| crystal | space group | theory | mean linear thermal expansion at 300 K [ppm/K] |
|---|---|---|---|
| YLaNBr3 | C2/m | ML-DFT (r2SCAN) | 16.6 |